Al4Zn in I4/m, neutral vacant Zn site, Zn-rich; ML-r2SCAN; E_form 0.49 eV
GdSn4Al8 in I4/mmm; ML-r2SCAN; free-carrier plasma frequency 5.33 eV
Pd(111) on MgTiO3(0001) (ilmenite structure); ML-r²SCAN+rVV10 with HSE06 band edges; φ_Bn 2.81 eV
amorphous silicon scandium strontium oxynitride (Sc/(Si+Sc+Sr) = 0.14, Sr/(Si+Sc+Sr) = 0.1, N/(N+O) = 0.3); ML-r2SCAN (remark: a learned potential made the glass); formation energy per atom -2.44 eV atom⁻¹
Mo4AlNaO8 in Pmc21; ML-r²SCAN+U; formation enthalpy -2.14 eV atom⁻¹
beryllium(0001) in contact with Li-terminated lithium aluminate (101) (γ-LiAlO2 structure); ML-r²SCAN+rVV10 (remark: this method failed a lab check); ideal work of separation (W_sep) 0.66 J/m^2
Fe2EuSi2(2 1 1) surface in I4/mmm; ML-r2SCAN; r²SCAN ΔE_ads(Cl) -2.17 eV
CaMnTe2 in R-3m; ML-r2SCAN; shear modulus 26.1 GPa